Machine-learning estimates, not calculations

Compound, Functional, Remark, Work of separation [J/m²]
Bi₂O₂Se(103) on BAs(110), surrogate r2SCAN+rVV10, -, 0.9
BaWO₄(001) on SiS₂(110), surrogate r2SCAN+rVV10, -, 0.2
hexagonal BN(0001) on monoclinic HfZrO₄(102) [ferroelectric hafnia (210)], surrogate r2SCAN+rVV10, -, 0.4
P6/mmm ScB2(0001) on C2/m Nb6C5(11-1), surrogate r2SCAN+rVV10, -, 4.6
tetragonal GeO₂(100) on NdOCl(001), surrogate r2SCAN+rVV10, -, 0.4
TiRe(100) on ZnGa₂O₄(110), surrogate r2SCAN+rVV10, this method failed a lab check: work of separation, 2.4
Li(100) on KMgF₃(100), surrogate r2SCAN+rVV10, this method failed a lab check: work of separation, 0.6
TaRu(111) on hexagonal MoS₂(0001), surrogate r2SCAN+rVV10, this method failed a lab check: work of separation, 1.5